# Learned estimates of DFT results for materials that may not exist

Task: estimate the ML-r²SCAN with HSE06 band edges result for a nitrogen atom occupying an oxygen lattice site in Mo<sub>2</sub>ZnO<sub>7</sub> (space group P2<sub>1</sub>) (remark: further charges may be stable).
Answer: transition level below conduction band (+1/0) 3.44 eV

Q: What does ML-HSE06 give for Sn on In's site in MgInAlO4 (space group Cmcm) (remark: further charges may be stable)?
A: The transition level below conduction band (+1/0) is 0.17 eV.